## BaNbS3 [Pm-3m]
ML-r²SCAN results
plasma frequency: 3.7 eV

## Sr6AsIn5 [Immm]
ML-r²SCAN results
plasma frequency: 3.7 eV

## a-TiNbZrWOx (Ti:Nb:Zr:W = 33:28:20:19)
ML-r2SCAN with HSE06's shift results
remark: a learned potential made the glass; this method failed a lab check
predicted optical band gap (Tauc): 4.1 eV

## film of B0.8Al0.2O1.5 on 4H-SiC
ML-r2SCAN with hybrid band edges results
remark: a learned potential made the glass; this method failed a lab check
E_c(B0.8Al0.2O1.5) - E_c(4H-SiC): 3.0 eV

## AlVO4 [Cmcm]
ML-r2SCAN+U results
remark: without LO-TO splitting
highest Γ-point phonon frequency: 994 1/cm

## Mg4GaAg2RhSe8 [P-3], missing selenium atom, under the most favorable growth conditions for the defect
ML-r2SCAN with HSE06 band edges results
remark: further charges may be stable
midgap formation energy: 2.1 eV

## Sc5Sb4Cu [P4/mmm]
ML-r²SCAN results
formation energy per atom: -0.9 eV per atom

## Ti3InOs3Rh5 [Pmma]
ML-r²SCAN results
modulus of elasticity in shear: 118 GPa

## ScZrTiB6 [P6mm]
ML-r²SCAN results
bulk resistivity at room temperature: 8 uOhm cm

## CsTlZrOS2 [C2/m]
ML-r2SCAN+rVV10 results
CBM effective mass: 1.5 m_0

## GeO2 [C2], oxygen–germanium anti-site defect pair, charge: 0
ML-r²SCAN results
energy cost of swapping two nearby atoms: 10.0 eV

## AcInO2Se [P21/m]
ML-r2SCAN, quasi-harmonic to first order results
α_V/3 at 300 K (r2SCAN): 8 ppm/K